Estimated by a model fitted to DFT

| Compound | Functional | Remark | Result |
|---|---|---|---|
| Pd(111) coating on Li-terminated LiAlO<sub>2</sub>(101) | estimated r2SCAN+rVV10 | this method failed a lab check: a work of adhesion's change between two substrates | work of interfacial separation per unit area 0.77 J/m² |
| cubic FeNi<sub>3</sub>(111) on hexagonal PdTe(0001) | estimated r2SCAN+rVV10 | - | interface separation energy 2.72 J/m² |